Machine-learning estimates, not calculations

ML-predicted r²SCAN+rVV10 gives hexagonal Hf5Si3(0001) grown on cubic LiGa(111) a W_sep of 2.88 J/m2. ML-predicted r²SCAN+rVV10 predicts that cubic PdGa(110) grown on cubic SrTl(100) has a W_sep of 2.23 J/m2. ML-predicted r²SCAN+rVV10 gives W(100) (Im-3m) grown on hexagonal GaS(0001) (remark: this method failed a lab check: work of separation) a W_sep of 1.6 J/m2. ML-predicted r²SCAN+rVV10 predicts that orthorhombic PtSi(011) grown on orthorhombic Mg2PN3(100) (remark: this method failed a lab check: work of separation) has a W_sep of 1.78 J/m2. ML-predicted r²SCAN+rVV10 gives cubic YPt3(100) grown on cubic NaBr(110) (remark: this method failed a lab check: work of separation) a W_sep of 0.72 J/m2. ML-predicted r²SCAN+rVV10 gives P63/mmc Co(0001) on I41/amd MoB(001) a W_sep of 5.38 J/m2. ML-predicted r²SCAN+rVV10 gives orthorhombic SrSn(010) grown on rhombohedral Cs2O(0001) (remark: this method failed a lab check: work of separation) a W_sep of 0.2 J/m2. ML-predicted r²SCAN+rVV10 predicts that cubic PbS(110) grown on tetragonal CdSnAs2(110) has a W_sep of 0.91 J/m2. ML-predicted r²SCAN+rVV10 gives cubic RbF(100) grown on tetragonal AlGaAs2(100) [zincblende (110)] a W_sep of 0.22 J/m2. ML-predicted r²SCAN+rVV10 gives trigonal Li2CeN2(0001) grown on cubic NaI(100) a W_sep of 0.27 J/m2. ML-predicted r²SCAN+rVV10 predicts that cubic InTe(110) grown on trigonal Ag2BaS2(0001) (remark: this method failed a lab check: work of separation) has a W_sep of 0.65 J/m2. ML-predicted r²SCAN+rVV10 predicts that Pbcn Mo2C(101) on I4/mcm Mo5Si3(110) has a W_sep of 4.24 J/m2. ML-predicted r²SCAN+rVV10 predicts that cubic V3Si(111) grown on monoclinic ZnWO4(110) (remark: this method failed a lab check: work of separation) has a W_sep of 3.36 J/m2. ML-predicted r²SCAN+rVV10 predicts that trigonal PtS2(0001) grown on cubic BaZrO3(100) has a W_sep of 0.52 J/m2. ML-predicted r²SCAN+rVV10 predicts that cubic PbS(111) grown on tetragonal LaOF(101) has a W_sep of 0.43 J/m2. ML-predicted r²SCAN+rVV10 predicts that orthorhombic BeSiN2(010) grown on orthorhombic GeS(100) has a W_sep of 0.69 J/m2. ML-predicted r²SCAN+rVV10 predicts that orthorhombic ZrSi2(010) grown on orthorhombic Y3TaO7(010) (remark: this method failed a lab check: work of separation) has a W_sep of 1.48 J/m2. ML-predicted r²SCAN+rVV10 gives tetragonal VNi3(001) grown on cubic Na2Se(111) (remark: this method failed a lab check: work of separation) a W_sep of 0.65 J/m2. ML-predicted r²SCAN+rVV10 gives tetragonal SrMoO4(001) grown on tetragonal BiOF(001) a W_sep of 0.76 J/m2. ML-predicted r²SCAN+rVV10 predicts that tetragonal Pt3Ge(101) grown on cubic SrHg(100) has a W_sep of 2.65 J/m2. ML-predicted r²SCAN+rVV10 predicts that Pm-3m RuAl(100) on R-3m PtCoO2(01-12) has a W_sep of 3.31 J/m2. ML-predicted r²SCAN+rVV10 predicts that orthorhombic BaMgF4(010) grown on hexagonal CaIn2P2(10-10) has a W_sep of 0.4 J/m2. ML-predicted r²SCAN+rVV10 gives tetragonal Ta4N5(001) grown on cubic TbZn(100) a W_sep of 3.25 J/m2. ML-predicted r²SCAN+rVV10 predicts that orthorhombic ThSe2(100) grown on tetragonal Ca4P2O(001) has a W_sep of 0.47 J/m2. ML-predicted r²SCAN+rVV10 gives CoAl(110) on OsB2(210) (ruthenium diboride structure) (remark: this method has passed no lab check, and failed one on pairs that react) a W_sep of 3.57 J/m2. ML-predicted r²SCAN+rVV10 gives tetragonal ZnSnAs2(110) grown on orthorhombic ScAlN2(110) [wurtzite (10-10)] a W_sep of 1.1 J/m2. ML-predicted r²SCAN+rVV10 gives monoclinic Nb2O5(100) grown on hexagonal Al5C3N(0001) a W_sep of 1.35 J/m2. ML-predicted r²SCAN+rVV10 gives I4/mmm Ba2HfS4(001) on Fd-3m Gd2Ti2O7(100) a W_sep of 0.8 J/m2. ML-predicted r²SCAN+rVV10 gives hexagonal La10Si8O3(10-10) grown on tetragonal FePt(101) a W_sep of 2.82 J/m2. ML-predicted r²SCAN+rVV10 predicts that tetragonal W2B(101) grown on cubic Bi2Ru2O7(111) has a W_sep of 3.68 J/m2. ML-predicted r²SCAN+rVV10 gives R-3m As(0001) on Pm-3m PrB6(111) a W_sep of 0.55 J/m2. ML-predicted r²SCAN+rVV10 gives cubic Fe(100) grown on orthorhombic ScGe(111) a W_sep of 3.12 J/m2.